Output of a DFT surrogate for materials that may not exist (not simulated directly).

[ML-r2SCAN+rVV10 with HSE06 band edges] cubic YZn (100) on top of orthorhombic MoO3 (100) (remark: this method failed a lab check): n-SBH = 0.1 eV
[ML-r2SCAN+rVV10] Cs4Te2Se3As in Pm, #6, (110) surface: specific surface energy = 0.2 J m-2
[ML-r2SCAN+rVV10] Be5Te3Se2 in I-4m2, Se and Be on each other's sites, charge: 0: energy cost of swapping two nearby atoms = 7.0 eV
[ML-r2SCAN+rVV10] CuZn (110)/NaTaO3 (120) (remark: this method failed a lab check): work of separation (WoS) = 0.6 J m-2
[ML-r2SCAN] Sn3Ga17Cr3Mn2Sc3 in P4mm, #99, (001) surface: work function Φ = 4.5 eV
[ML-RPBE] KGe2Si5Sb in R3m, #160, (11-20) surface: OOH adsorption energy (RPBE) = 2.4 eV
[ML-r2SCAN] a-Al2O3 covered by largely disordered LuV (remark: a learned potential made the glass): work of separation with slabs frozen at the interface geometry = 4.3 J m-2
[ML-r2SCAN] W2Sc2O9 in Pbcn, #60: hole effective mass m_p* = 4 m₀
[ML-r2SCAN+rVV10 with HSE06 band edges] cubic NaF (100) covered by trigonal BaMg2P2 (0001): band offset VBM(BaMg2P2) − VBM(NaF) = 5.9 eV
[an ML model of the study of a defect (r2SCAN, against HSE06's band edges)] Ca3Al3Ge2VO14 in P321, interstitial Cu (remark: further charges may be stable): defect formation energy E_f (E_F at midgap, most favorable chemical potentials) = 1.0 eV
[ML-r2SCAN+U+rVV10] FeRhO6W in P2, #3: predicted band-gap energy = 1.0 eV
[ML-r2SCAN] a-HfO2 covered by crystalline Ag3Ti (remark: a learned potential made the glass; this method failed a lab check): effective work function (EWF) = 3.9 eV